Surrogate-model predictions

| compound | symmetry | system | method | result |
|---|---|---|---|---|
| alpha-quartz GeO₂ | - | vacancy–Sc complex (Vac_Ge–Sc_Ge) | surrogate DFT-HSE06 | E_b (positive if bound) for (Sc_Ge-Vac_Ge) (q = 0) formed from Sc_Ge (q = 0) + Vac_Ge (q = 0) 2.4 eV |
| monoclinic O₂Zr | P2₁/c | Te–Ca complex (Te_O–Ca_Zr) | ML-estimated DFT-HSE06 | E_b (positive if bound) for (Ca_Zr-Te_O) (q = -2) formed from Ca_Zr (q = -2) + Te_O (q = 0) 0.53 eV |
| 2H-Se₂W | P6₃/mmc | vacancy–B complex (Vac_Se–B_W) | surrogate DFT-HSE06 | E_b (positive if bound) for Fermi level at the valence band maximum 1.14 eV |
| beta-Ga₂O₃ | C2/m | Sr–Cl complex (Sr_Ga–Cl_O) | surrogate DFT-HSE06 | E_b (positive if bound) for neutral pair from neutral constituents 3.83 eV |
| monoclinic HfO₂ | P2₁/c | Hf–Ti complex (Hfᵢ–Ti_Hf) | ML-estimated DFT-HSE06 | E_b (positive if bound) for Fermi level at the host's own trapped hole's level 0.61 eV |
| zinc-blende AsGa | F4̄3m | La–Al complex (La_Ga–Al_Ga) | ML-DFT-HSE06 | E_b (positive if bound) for (Al_Ga-La_Ga) (q = 0) formed from Al_Ga (q = 0) + La_Ga (q = 0) 0.05 eV |
| wurtzite AlN | P6₃mc | Fe–Ca complex (Feᵢ–Ca_Al) | estimated DFT-HSE06 | E_b (positive if bound) for (Ca_Al-Feᵢ) (q = +1) formed from Ca_Al (q = -1) + Feᵢ (q = +2) 1.61 eV |
| GaInO₄Zn | P2/m | Te–Sn complex (Te_O–Sn_Ga), ordered alloy | ML-predicted DFT-HSE06 | E_b (positive if bound) for (Sn_Ga-Te_O) (q = +3) formed from Sn_Ga (q = +1) + Te_O (q = +2) -0.98 eV |
| α-Al₂O₃ | R3̄c | Be–Be complex (Be_Al–Be_Al) | estimated DFT-HSE06 | E_b (positive if bound) for (Be_Al-Be_Al) (q = -2) formed from Be_Al (q = -1) + Be_Al (q = -1) -0.5 eV |
| wurtzite GaN | P63mc | Cl on N's site next to a vacancy of N | surrogate DFT-HSE06 | E_b (positive if bound) for Fermi level at the conduction band minimum 1.26 eV |
| rutile O₂Ti | - | O–O complex (Oᵢ–Oᵢ) | ML-estimated DFT-HSE06 | E_b (positive if bound) for (Oᵢ-Oᵢ) (q = 0) formed from Oᵢ (q = 0) + Oᵢ (q = 0) 0.02 eV |
| HfO₄Zr | Pc | I–Al complex (I_O–Al_Hf), ordered alloy | surrogate DFT-HSE06 | E_b (positive if bound) for (Al_Hf-I_O) (q = +4) formed from Al_Hf (q = +1) + I_O (q = +3) 2.94 eV |
| HfO₄Si | I4₁/amd | Be–Ag complex (Be_Si–Ag_Hf) | ML-estimated DFT-HSE06 | E_b (positive if bound) for neutral pair from neutral constituents 1.23 eV |
| bixbyite In₂O₃ | Ia3̄ | Y–C complex (Y_In–C_O) | surrogate DFT-HSE06 | E_b (positive if bound) for Fermi level in the middle of the gap -0.03 eV |
| diamond-cubic Ge | - | Fe–Te complex (Feᵢ–Te_Ge) | ML-predicted DFT-HSE06 | E_b (positive if bound) for Fermi level in the middle of the gap -0.04 eV |
| cubic Y2O3 | - | manganese atom occupying an yttrium lattice site neighboring a nitrogen interstitial defect | ML-predicted DFT-HSE06 | E_b (positive if bound) for neutral pair from neutral constituents 1.38 eV |
| h-BN | - | complex formed by vanadium in an interstitial position and Cu in an interstitial position | surrogate DFT-HSE06 | E_b (positive if bound) for neutral pair from neutral constituents 2.34 eV |
| tetragonal SrTiO3 | I4/mcm | As on Ti's site next to W on Ti's site | ML-predicted DFT-HSE06 | E_b (positive if bound) for neutral pair from neutral constituents 0.53 eV |
| zinc-blende SZn | - | Si–Fe complex (Si_Zn–Fe_Zn) | ML-predicted DFT-HSE06 | E_b (positive if bound) for neutral pair from neutral constituents 0.35 eV |
| 4H-CSi | - | Mn–Li complex (Mnᵢ–Liᵢ) | ML-predicted DFT-HSE06 | E_b (positive if bound) for neutral pair from neutral constituents 1.28 eV |
| alpha-quartz O₂Si | - | Sn–Li complex (Sn_Si–Li_Si) | ML-estimated DFT-HSE06 | E_b (positive if bound) for (Li_Si-Sn_Si) (q = -1) formed from Li_Si (q = -1) + Sn_Si (q = 0) 1.25 eV |
| alpha-CaF₂ | - | Ta–Si complex (Ta_Ca–Si_Ca) | ML-predicted DFT-HSE06 | E_b (positive if bound) for (Si_Ca-Ta_Ca) (q = +1) formed from Si_Ca (q = 0) + Ta_Ca (q = +1) 1.05 eV |
| zinc-blende GeSi | - | Pd–B complex (Pd_Si–B_Si), ordered alloy | ML-estimated DFT-HSE06 | E_b (positive if bound) for neutral pair from neutral constituents 0.44 eV |
| zinc-blende GaSb | - | Ti–Al complex (Ti_Ga–Al_Ga) | ML-estimated DFT-HSE06 | E_b (positive if bound) for neutral pair from neutral constituents -0.01 eV |
| diamond (C) | - | Fe–Sb complex (Feᵢ–Sb_C) | ML-estimated DFT-HSE06 | E_b (positive if bound) for neutral pair from neutral constituents 2.65 eV |
| B1 MgO | - | Cl–P complex (Clᵢ–P_O) | surrogate DFT-HSE06 | E_b (positive if bound) for (P_O-Clᵢ) (q = -1) formed from P_O (q = -1) + Clᵢ (q = 0) 0.71 eV |
| cubic Sc2O3 | Ia-3 | Sn on Sc's site next to a vacancy of Sc | ML-DFT-HSE06 | E_b (positive if bound) for Fermi level at the conduction band minimum -0.42 eV |
| zincite (OZn) | - | Zn–Sn complex (Znᵢ–Sn_Zn) | estimated DFT-HSE06 | E_b (positive if bound) for neutral pair from neutral constituents 0.05 eV |